At the ML-r2SCAN meta-GGA level, BaNb2O3(VO4)2 (space group R-3c) shows a directionally averaged lattice thermal conductivity κl at 300 K for a monoisotopic composition (Peierls–Boltzmann equation, r2SCAN) of 1.45 W/m·K.
At the ML-r2SCAN+rVV10 with HSE06 band edges level, a cubic Nb₃Pt(110) contact on tetragonal CuInS₂(101) (remark: this method failed a lab check) shows a φBn of 0.29 eV.